Calculated results with some random noise added

monoclinic HfO2 in P21/c, 1NN complex of a vacancy left by a missing O atom with one Zr atom in place of a host Hf atom | approximate HSE06 | E_B (neutral) 0.28 eV